Surrogate-model predictions for possibly hypothetical materials (not simulated directly).

Crystal; Space group; Theory; Result
tetraindium tritelluride (In₄Te₃); Pnnm; ML-r²SCAN+rVV10; shear modulus μ 17 GPa
Ge1 La1 S1(110); I4₁md; ML-r²SCAN+rVV10; E_surf 0.8 J/m²
K6Na9Cr5N15; Pna21; ML-r²SCAN; low-frequency dielectric constant 11
BaPtInGe2; Imm2; ML-r²SCAN; predicted band gap 0.0 eV